Estimates, from a fitted model

For each compound: ML-estimated direct gap [eV]; ML-estimated bulk modulus B [GPa]; ML-estimated melting point [K]
GeO0.13Se0.87 is 1.26, 33.1, 803
Cs₂AgBiBr₅.₄₉I₀.₅₁ is 2.50, 22.6, 817
Sn₀.₅₉Ge₀.₄₁S is 1.39, 38.3, 923
Mo₂SO₈ is 3.35, 30.3, 697
Cs0.2Tl1.8In2SeS3 is 2.43, 26.4, 982
TlSnI3 is 1.98, 16.8, 575
CuSbHf₂Se₈ (space group P1̄, #2) is 1.08, 39.1, 1165
Ni0.15Ca0.85S is 2.64, 64, 1905
bismuth oxide (BiO₁₂) (space group Fm3̄m, #225) is 2.31, 15.4, 378
Sb1.97Ni0.03S3 is 1.61, 27.3, 818
lithium niobium tantalum oxide (LiNb₀.₈Ta₀.₂O₃) is 4.16, 122, 1495
Zr₀.₁₈C₂.₈₂N is 3.84, 32.8, 1033
iron gallium oxide (Fe₀.₄₃Ga₁.₅₇O₃) is 3.55, 200, 1748
Mn(BiS2)2 is 1.24, 36.6, 1101
manganese thallium selenide (Mn₃Tl₂Se₄) is 1.63, 33.5, 1228
lithium silver sulfide (Li₁.₃Ag₀.₇S) (space group Fm3̄m, #225) is 3.14, 43.0, 1104
Ba₃Ag₂Ge₂Se₈ is 1.87, 37.4, 1225
(CH3NH3)3Sb2I9 is 2.23, 10.9, 516
calcium iron nitride (Ca₃FeN₃) is 1.07, 89, 1547
chromium ytterbium vanadium oxide (Cr₀.₅₇Yb₀.₄₃VO₄) is 2.38, 94, 1728
Eu3Cs0.06Ag1.94Sn2Se8 is 1.89, 38.4, 1180
Cd₃O₂Br₂ is 3.06, 56, 1143
Se₄SiSr₂ is 3.18, 35.2, 1435
sodium bismuth fluoride (NaBiF₄) is 6.89, 54, 919
TeS2 is 1.88, 16.3, 567
CsCdAsSe₄ is 2.26, 16.8, 842
Na₄GeSe₄ is 2.65, 22.6, 941
lithium cadmium palladium chloride (Li₂CdPdCl₆) is 3.05, 26.2, 669
lanthanum neodymium nitride (La₀.₉₅Nd₀.₀₅N) is 1.14, 118, 2205
scandium cadmium sulfide (Sc₂Cd₃S₆) (space group R3̄m, #166) is 2.64, 64, 1483
SnSbO₃ (space group Fm3̄m, #225) is 3.22, 63, 1237
cadmium zinc oxide (Cd₀.₃Zn₀.₇O) is 2.43, 129, 1830